- Hf₇Pt₂Rh₁₀Y (C2/m): ML-DFT-r2SCAN bulk resistivity times mean free path along the axis where the product is largest 35.3 ×10⁻¹⁶ Ω m²
- Ge₃La₂Ni₄Sr (P4̄m2): ML-DFT-r2SCAN bulk resistivity times mean free path along the axis where the product is largest 40.4 ×10⁻¹⁶ Ω m²
- Au₃O₇ (Pbca): ML-DFT-r2SCAN bulk resistivity times mean free path along the axis where the product is largest 140 ×10⁻¹⁶ Ω m²
- GeLa₂Pd₃Zn₄ (P4̄m2): ML-DFT-r2SCAN bulk resistivity times mean free path along the axis where the product is largest 42.6 ×10⁻¹⁶ Ω m²
- BaCaPd₃ (Cmcm): ML-DFT-r2SCAN bulk resistivity times mean free path along the axis where the product is largest 65 ×10⁻¹⁶ Ω m²
- As₁₀LaSc₂Y₇ (P3̄m1): ML-DFT-r2SCAN bulk resistivity times mean free path along the axis where the product is largest 117 ×10⁻¹⁶ Ω m²
- Ir₃MgRu₂ (P6̄m2): ML-DFT-r2SCAN bulk resistivity times mean free path along the axis where the product is largest 16.8 ×10⁻¹⁶ Ω m²
- Mg₃NiPt₂ (Cmmm): ML-DFT-r2SCAN bulk resistivity times mean free path along the axis where the product is largest 15.9 ×10⁻¹⁶ Ω m²
- AuRhSn₂Sr (I4̄m2): ML-DFT-r2SCAN bulk resistivity times mean free path along the axis where the product is largest 15.0 ×10⁻¹⁶ Ω m²
- AsCoPd (P4/nmm): ML-DFT-r2SCAN bulk resistivity times mean free path along the axis where the product is largest 42.1 ×10⁻¹⁶ Ω m²
- In₂La₆Mg (P6̄2m): ML-DFT-r2SCAN bulk resistivity times mean free path along the axis where the product is largest 48.5 ×10⁻¹⁶ Ω m²
- Y2MnRu5B2 (P4/mbm): ML-DFT-r2SCAN bulk resistivity times mean free path along the axis where the product is largest 23.1 ×10⁻¹⁶ Ω m²
- BaNiSb (C2/m): ML-r2SCAN+rVV10 bulk resistivity times mean free path along the axis where the product is largest 107 ×10⁻¹⁶ Ω m²
- AgPdSe₂ (P6₃/mmc): ML-DFT-r2SCAN bulk resistivity times mean free path along the axis where the product is largest 18.6 ×10⁻¹⁶ Ω m²
- AgCu₄Pd₃ (I4/mmm): ML-DFT-r2SCAN bulk resistivity times mean free path along the axis where the product is largest 14.5 ×10⁻¹⁶ Ω m²
- ScTi2GeC (P4/mmm): ML-DFT-r2SCAN bulk resistivity times mean free path along the axis where the product is largest 17.7 ×10⁻¹⁶ Ω m²
- Zr3Zn2Al3 (Cmcm): ML-DFT-r2SCAN bulk resistivity times mean free path along the axis where the product is largest 31.3 ×10⁻¹⁶ Ω m²
- Ga₅In₂NiSr₅Yb (P4/mmm): ML-DFT-r2SCAN bulk resistivity times mean free path along the axis where the product is largest 61 ×10⁻¹⁶ Ω m²
- BaPd₂Zn₄ (P4/m): ML-DFT-r2SCAN bulk resistivity times mean free path along the axis where the product is largest 20.3 ×10⁻¹⁶ Ω m²
- CrCoSi2 (Pmn21): ML-DFT-r2SCAN bulk resistivity times mean free path along the axis where the product is largest 39.4 ×10⁻¹⁶ Ω m²
- Au₃Co₂Cu₇MnTi₃ (Pmmm): ML-DFT-r2SCAN bulk resistivity times mean free path along the axis where the product is largest 37.1 ×10⁻¹⁶ Ω m²
- Au₂LaMg₄Sn (P6̄): ML-DFT-r2SCAN bulk resistivity times mean free path along the axis where the product is largest 40.6 ×10⁻¹⁶ Ω m²
- Cr₃Ir₄V (I4/mmm): ML-DFT-r2SCAN bulk resistivity times mean free path along the axis where the product is largest 14.8 ×10⁻¹⁶ Ω m²
- Sb₈Sn₃ (R3̄m): ML-r2SCAN+rVV10 bulk resistivity times mean free path along the axis where the product is largest 55 ×10⁻¹⁶ Ω m²